Surrogate-model predictions for possibly hypothetical materials

[ML-r2SCAN+rVV10 with HSE06 band edges] cubic La2O3 (110)/ZnSe (110) heterojunction: valence-band edge of La2O3 above that of ZnSe = -1.73 eV
[ML-HSE] monoclinic Co2ZnEu2Ra3O10 (P2_1/c): enthalpy of formation = -2.27 eV atom⁻¹
[ML-r2SCAN+rVV10 with HSE06 band edges] YB6 (110) contact to La2O2Te (103) (remark: this method failed a lab check): ΦBn = 1.30 eV
[ML-r²SCAN] Pb5HfGe4O15 (P1): shear modulus = 35.0 GPa
[ML-r²SCAN] amorphous Si85Ta15 oxynitride with 40% N (remark: a learned potential made the glass): E_form = -2.05 eV atom⁻¹
[ML-r²SCAN] AuPb2 on top of Ge (111): interface energy per unit area = 0.51 J/m^2
[ML-r²SCAN] Mg3Mn5Al6FePd3 (P-6m2): ρ(300 K) = 41.2 μΩ·cm
[ML-r²SCAN] monoclinic Sr2NaIO6 (P2_1/c), iodine–strontium anti-site defect pair, charge: 0: swap energy ΔE_swap for two nearby atoms = 4.66 eV
[ML-r²SCAN] TaNb2 (Cmmm): ρ(300 K) = 17.9 μΩ·cm
[ML-r2SCAN+rVV10 with HSE06 band edges] GaS (0001)/Te2SO7 (010) heterojunction: valence-band edge of GaS above that of Te2SO7 = 3.39 eV
[ML-r2SCAN+U and HSE06] Ba3Fe2TeO9 (P63mc): high-frequency dielectric constant = 4.32
[ML-r2SCAN+rVV10] amorphous boron magnesium oxynitride (Mg/(B+Mg) = 0.2, N/(N+O) = 0.34) (remark: a learned potential made the glass): modulus of elasticity = 80 GPa
[ML-HSE06+SOC] InxGa1−xAs (x = 0.9375)/InxAl1−xSb (x = 0.0625) heterojunction grown on In0.5Ga0.5Sb(001) (remark: this method failed a lab check): conduction-band edge of In0.0625Al0.9375Sb above that of In0.9375Ga0.0625As = 1.47 eV
[ML-HSE06+SOC] In0.25Ga0.75As0.4375P0.5625/Al0.5Ga0.5As0.5P0.5 heterojunction grown on GaAs(001) (remark: this method failed a lab check): conduction-band edge of Al0.5Ga0.5As0.5P0.5 above that of In0.25Ga0.75As0.4375P0.5625 = 0.04 eV
[ML-r2SCAN with HSE06 band edges] Ru2Si on top of β-Ga2O3 (001) (remark: this method failed a lab check): ΦBn = 0.60 eV
[ML-r2SCAN+rVV10] monoclinic Al4Au3Mg4LiO12 (C2/m), (31-1) surface, from the bulk band edges: ionization energy = 4.61 eV